* bilayer Ni2SbTe2: ML-r²SCAN+rVV10 (remark: this method failed a lab check) separation energy per unit area 0.423 J/m²
* CrBr3 homobilayer: ML-r²SCAN+rVV10 (remark: this method failed a lab check) separation energy per unit area 0.202 J/m²